Machine-learning estimates, not calculations

1. orthorhombic IrSi (011)/WC-type MoP (10-11) interface: ML-r²SCAN+rVV10 work of separation (WoS) 3.15 J/m^2
2. tetragonal AgAlSe₂ (103)/layered LiNbO₂ (0001) interface: ML-r²SCAN+rVV10 work of separation (WoS) 0.62 J/m^2
3. β′-TaRu (110)/hexagonal MoSe₂ (0001) interface: ML-r²SCAN+rVV10 (remark: this method failed a lab check: work of separation) work of separation (WoS) 1.28 J/m^2
4. cubic MgAg (110)/rhombohedral Ni₃C (10-14) interface: ML-r²SCAN+rVV10 work of separation (WoS) 3 J/m^2
5. tetragonal CuInSe₂ (110)/cubic SiGe (110) interface: ML-r²SCAN+rVV10 work of separation (WoS) 1.85 J/m^2
6. tetragonal MoSi₂ (110)/cubic ZrN (100) interface: ML-r²SCAN+rVV10 work of separation (WoS) 2.39 J/m^2
7. orthorhombic Cr₃C₂ (101)/hexagonal WS₂ (0001) interface: ML-r²SCAN+rVV10 (remark: this method failed a lab check: work of separation) work of separation (WoS) 0.96 J/m^2
8. monoclinic Pt₃Si (11-1)/cubic Laves phase ZrW₂ (111) interface: ML-r²SCAN+rVV10 work of separation (WoS) 5.69 J/m^2
9. cubic PbTe (111)/orthorhombic SrSi₆N₈ (010) interface: ML-r²SCAN+rVV10 work of separation (WoS) 0.61 J/m^2
10. Fm-3m CdO(100) on Fm-3m K2PdCl6(110): ML-r²SCAN+rVV10 work of separation (WoS) 0.36 J/m^2
11. rutile IrO₂ (110)/hexagonal BaAgP (0001) interface: ML-r²SCAN+rVV10 (remark: this method failed a lab check: work of separation) work of separation (WoS) 1.51 J/m^2
12. P63/mmc Tc(0001) on P63/mmc Mg(10-10): ML-r²SCAN+rVV10 work of separation (WoS) 2.71 J/m^2